## Ca2B2O5 (dicalcium diborate) [P-1, triclinic], Cl-on-O substitution, in the growth that favours it most
ML-r²SCAN with HSE06 band edges results
remark: further charges may be stable
defect formation energy at mid-gap: 2.11 eV

## Mg6PdTa2 [P-3m1, trigonal]
ML-DFT-r2SCAN results
B0: 67 GPa

## LiNb13O33 [I4cm]
ML-r²SCAN0 results
static dielectric constant κ: 38.9

## Ti(0001) contact to single-layer antimonene
ML-r²SCAN+rVV10 results
unrelaxed work of adhesion: 2.21 J/m^2

## Ba5IrSn3 [P1, triclinic]
ML-DFT-r2SCAN results
B0: 25.1 GPa

## Cl9LiMn2Rb3 [P-3m1, trigonal]
ML-r²SCAN+U+rVV10 results
plasma frequency ωp: 0.84 eV

## Fm-3m MgSe(100) on F-43m AlAs(100)
ML-r²SCAN+rVV10 with HSE06 band edges results
valence band discontinuity ΔEv (positive if higher in MgSe): -1.29 eV

## ordered Cs0.625K0.375Cl [R-3m, rhombohedral]
ML-r²SCAN+rVV10 results
formation energy from the elements: -2.29 eV/atom

## amorphous Si58Ti30Zr12 oxide
ML-r²SCAN with HSE06's shift results
remark: a learned potential made the glass; this method failed a lab check
predicted Tauc gap: 4.66 eV

## a-In41Se48S11
ML-r²SCAN+rVV10 results
remark: a learned potential made the glass
ΔE_form: -0.58 eV/atom

## amorphous In22Sb11Te57Se10
ML-r²SCAN with HSE06's shift results
remark: a learned potential made the glass; this method failed a lab check
predicted Tauc gap: 0.84 eV

## VSi2O6 [Pbca], (100) surface, from the bulk band edges
ML-r²SCAN+U results
ionization potential: 7.35 eV

## AlO5ScSi [Pna2_1, orthorhombic]
ML-DFT-r2SCAN results
electron effective mass: 5.8 m_0

## Ba4Al6O12Te [I-43m], N on O's site
an ML model of the study of a defect (r²SCAN, against HSE06's band edges) results
remark: further charges may be stable
defect formation energy (DFE) with EF at the center of the band gap, under defect-favoring growth conditions: 1.48 eV

## AlInN2Zr4 [P-6m2, hexagonal]
ML-DFT-r2SCAN results
shear modulus μ: 97 GPa

## Pd(111) coating on LaInO3(100)
ML-r²SCAN+rVV10 with HSE06 band edges results
Ec − EF at the interface: 2.06 eV